Machine-learning estimates, not calculations

TaN(101̄0) [P6̄2m] on orthorhombic BaCu₂Se₂(001) / surrogate r2SCAN+rVV10 (remark: this method failed a lab check: work of separation) / work of separation W_sep 2.59 J/m²
orthorhombic Sn₂S₃(001) on tetragonal SnO₂(110) / surrogate r2SCAN+rVV10 / work of separation W_sep 0.5 J/m²
hexagonal Nb₂GaC(0001) on hexagonal Nb₅N₆(0001) / surrogate r2SCAN+rVV10 / work of separation W_sep 2.63 J/m²
hexagonal YGa₂(112̄0) on orthorhombic MoGe₂(100) / surrogate r2SCAN+rVV10 / work of separation W_sep 2.47 J/m²
Im-3m W(111) on R3m NiS(11-20) / surrogate r2SCAN+rVV10 / work of separation W_sep 3.84 J/m²
P-4m2 HgCdTe2(100) [zincblende (110)] on Pnma CaSnO3(001) / surrogate r2SCAN+rVV10 / work of separation W_sep 0.56 J/m²
Os(0001)/Ta₂O₅(110) stack / surrogate r2SCAN+rVV10 (remark: this method failed a lab check: a work of adhesion's change between two substrates) / work of separation W_sep 1.47 J/m²
tetragonal NbP(103) on cubic Mo(100) / surrogate r2SCAN+rVV10 / work of separation W_sep 4.27 J/m²
cubic Cu(110) on cubic Pd(111) / surrogate r2SCAN+rVV10 / work of separation W_sep 3.54 J/m²
cubic PtAl(100) on cubic RuGe(100) / surrogate r2SCAN+rVV10 (remark: this method failed a lab check: work of separation) / work of separation W_sep 3.59 J/m²
Pm-3m HoHg(110) on I41/amd TiO2(101) / surrogate r2SCAN+rVV10 (remark: this method failed a lab check: work of separation) / work of separation W_sep 2.28 J/m²
P-6m2 MoC(11-20) on P212121 ZnO2H2(001) / surrogate r2SCAN+rVV10 (remark: this method failed a lab check: work of separation) / work of separation W_sep 1.87 J/m²
Pt3Sn(111) on VSi-ended V3Si(001) (A15 structure) / surrogate r2SCAN+rVV10 (remark: this method has passed no lab check, and failed one on pairs that react) / work of separation W_sep 4.02 J/m²
cubic YbPd(111) on tetragonal In(101) / surrogate r2SCAN+rVV10 / work of separation W_sep 2.43 J/m²
Pnma Sb2Se3(100) on Pnnm InS(100) / surrogate r2SCAN+rVV10 / work of separation W_sep 0.25 J/m²
cubic Au(111) on hexagonal ScAl₃C₃(0001) / surrogate r2SCAN+rVV10 (remark: this method failed a lab check: work of separation) / work of separation W_sep 1.85 J/m²
orthorhombic PtSi(100) on W(100) [Pm3̄n] / surrogate r2SCAN+rVV10 / work of separation W_sep 4.65 J/m²
Pm-3m Ti3AlN(111) on P63/mmc Zr(0001) / surrogate r2SCAN+rVV10 / work of separation W_sep 4.43 J/m²
cubic Ag(110) on cubic TiCoSb(100) / surrogate r2SCAN+rVV10 (remark: this method failed a lab check: work of separation) / work of separation W_sep 1.94 J/m²
orthorhombic BaPd(010) on tetragonal Nb₄N₅(100) / surrogate r2SCAN+rVV10 / work of separation W_sep 1.55 J/m²
hexagonal YbSi₂(112̄0) on orthorhombic Cu₃Al(021) / surrogate r2SCAN+rVV10 / work of separation W_sep 2 J/m²
cubic TaN(100) on orthorhombic InS(010) / surrogate r2SCAN+rVV10 (remark: this method failed a lab check: work of separation) / work of separation W_sep 1.74 J/m²
P63/mmc Ti2AlN(10-10) on P6/mmm BaAg5(10-10) / surrogate r2SCAN+rVV10 / work of separation W_sep 1.52 J/m²
tetragonal W₅Si₃(110) on hexagonal Zr₅Ge₃(101̄0) / surrogate r2SCAN+rVV10 / work of separation W_sep 3.92 J/m²